Machine-learning estimates, not calculations

{"formula": "monoclinic HfO2", "case": "substitutional Ta impurity at the Hf site next to a substitutional As impurity at the O site (Ta(Hf)–As(O))", "xc": "ML-HSE06", "binding energy (positive if they attract) (As_O(+3) + Ta_Hf(+1) → As_O–Ta_Hf(+4)) [eV]": -0.36}